Estimated by a model fitted to DFT

germanium (Ge), P-Cu pair (P_Ge–Cu_i) by estimated HSE → binding energy of the complex (energy cost of separating the pair) for (P_Ge-Cu_i)^2+ from P_Ge^+ + Cu_i^+ -0.31 eV
monoclinic zirconium oxide (P21/c), C-Li pair (C_O–Li_Zr) by ML-HSE → binding energy of the complex (energy cost of separating the pair) for (C_O-Li_Zr)^- from C_O^2+ + Li_Zr^3- 2.59 eV
zinc-blende InP (F-43m), Ba on In's site next to interstitial H by estimated HSE → binding energy of the complex (energy cost of separating the pair) for (Ba_In-H_i)^+ from Ba_In^0 + H_i^+ 0.65 eV
rhombohedral LaAlO3 (R-3c), N on O's site next to Ta on La's site by ML-predicted HSE → binding energy of the complex (energy cost of separating the pair) for (N_O-Ta_La)^0 from N_O^- + Ta_La^+ 0.67 eV
2H-MoS2 (P63/mmc), Te on S's site next to W on Mo's site by ML-predicted HSE → binding energy of the complex (energy cost of separating the pair) for (Te_S-W_Mo)^0 from Te_S^0 + W_Mo^0 -0.04 eV
aluminium nitride (AlN), Ta-W pair (Ta_Al–W_Al) by ML-HSE → binding energy of the complex (energy cost of separating the pair) for (Ta_Al-W_Al)^4+ from Ta_Al^2+ + W_Al^2+ -1.79 eV
monoclinic gallia, N-O pair (N_O–O_i) by ML-estimated HSE → binding energy of the complex (energy cost of separating the pair) for neutral defects 0.65 eV
sinoite (disilicon dinitride oxide), Ge-Fe pair (Ge_Si–Fe_i) by surrogate HSE → binding energy of the complex (energy cost of separating the pair) for (Ge_Si-Fe_i)^0 from Ge_Si^0 + Fe_i^0 0.53 eV
zinc-blende SiGe, Pt-Sn pair (Pt_Ge–Sn_Ge), an ordered alloy by surrogate HSE → binding energy of the complex (energy cost of separating the pair) for (Pt_Ge-Sn_Ge)^+ from Pt_Ge^+ + Sn_Ge^0 0.09 eV
cubic Y2O3 (Ia-3), In on Y's site next to Mg on Y's site by estimated HSE → binding energy of the complex (energy cost of separating the pair) for (In_Y-Mg_Y)^- from In_Y^0 + Mg_Y^- 0.1 eV
hexagonal germanium oxide, F-Cr pair (F_O–Cr_i) by ML-HSE → binding energy of the complex (energy cost of separating the pair) for EF at midgap 0.05 eV
zinc-blende ZnS (F-43m), Hf-Be pair (Hf_Zn–Be_i) by ML-HSE → binding energy of the complex (energy cost of separating the pair) for neutral defects 0.62 eV
α-quartz silicon(IV) oxide, Cu-O pair (Cu_i–O_i) by ML-HSE → binding energy of the complex (energy cost of separating the pair) for EF at the CBM -0.59 eV
alpha-calcium difluoride, vacancy-Ni pair (V_Ca–Ni_i) by ML-predicted HSE → binding energy of the complex (energy cost of separating the pair) for EF at midgap 2.01 eV
4H-carborundum, B-F pair (B_C–F_C) by ML-estimated HSE → binding energy of the complex (energy cost of separating the pair) for (B_C-F_C)^2+ from B_C^- + F_C^3+ 1.59 eV
gallium mononitride (GaN), C-O pair (C_N–O_i) by ML-HSE → binding energy of the complex (energy cost of separating the pair) for EF at the CBM -0.65 eV